Learned estimates of DFT results for known or invented materials (not simulated directly).

| Formula | Space group | Theory | Result |
|---|---|---|---|
| monoclinic SrGeO<sub>3</sub>(10-1) covered by tetragonal HgCdTe<sub>2</sub>(112) [zincblende (110)] | - | ML-r2SCAN+rVV10 with HSE06 band edges | VBO (HgCdTe<sub>2</sub> − SrGeO<sub>3</sub>) 3.30 eV |
| CsLiSi<sub>2</sub>O<sub>5</sub> | P2<sub>1</sub> | ML-DFT-r2SCAN | effective mass of holes 15.4 m_e |